Estimates from a network trained on simulations for known or invented materials.

ML-r2SCAN+rVV10 gives Cmcm BaPd(010)/R3m BaTiO3(11-20) (remark: this method failed a lab check) a W_sep of 0.92 J m⁻².
ML-r2SCAN+rVV10 gives P63/mmc Ti2AlN(0001) on Pm-3n W(110) (remark: this method failed a lab check) a W_sep of 5.36 J m⁻².
ML-r2SCAN+rVV10 gives F-43m ZnS(110)/Fd-3m Ge(110) (remark: this method failed a lab check) a W_sep of 1.41 J m⁻².
ML-r2SCAN+rVV10 gives I4/mcm Mo5Ge3(100)/Fm-3m TaN(100) (remark: this method failed a lab check) a W_sep of 2.54 J m⁻².
ML-r2SCAN+rVV10 predicts that F-43m GaAs(111)A/F-43m ZnS(110) (remark: this method failed a lab check) has a W_sep of 0.87 J m⁻².
ML-r2SCAN+rVV10 predicts that Im-3m V(100)/R-3m Sb2Te2Se(0001) (remark: this method failed a lab check) has a W_sep of 2.40 J m⁻².
ML-r2SCAN+rVV10 gives Cmcm CaAg(001) on Fm-3m ScN(100) (remark: this method failed a lab check) a W_sep of 1.07 J m⁻².
ML-r2SCAN+rVV10 gives Fm-3m ZrN(100)/Pm-3m SrTiO3(110), fit 2 (remark: this method failed a lab check) a W_sep of 1.62 J m⁻².
ML-r2SCAN+rVV10 gives Pm-3m LaCd(110)/Fm-3m HoN(100) (remark: this method failed a lab check) a W_sep of 1.30 J m⁻².
ML-r2SCAN+rVV10 gives P63/mmc Ti3Al(10-10)/C2/m In2Ge2O7(111) (remark: this method failed a lab check) a W_sep of 3.88 J m⁻².
ML-r2SCAN+rVV10 gives Imma Ca3GeO(110)/Pmn21 Te2SO7(010) (remark: this method failed a lab check) a W_sep of 1.53 J m⁻².
ML-r2SCAN+rVV10 gives R-3m KYS2(10-14)/I41/a BaWO4(101) (remark: this method failed a lab check) a W_sep of 0.59 J m⁻².